# Estimates from a network trained on simulations for known or invented materials (not first-principles results)

[ML-r²SCAN shifted to the HSE06 gap] MgBa4O5 in I4/m: refractive index at a wavelength of 589 nm = 2.0
[ML-r²SCAN shifted to the HSE06 gap] YAgF4 (yttrium silver fluoride) in I41/amd: refractive index at a wavelength of 589 nm = 1.6
[ML-r²SCAN shifted to the HSE06 gap] Cs2TlNpF8 in P-4b2: refractive index at a wavelength of 589 nm = 1.7
[ML-r²SCAN shifted to the HSE06 gap] Ag2CuCl4 (silver copper chloride) in C2/m: refractive index at a wavelength of 589 nm = 2.3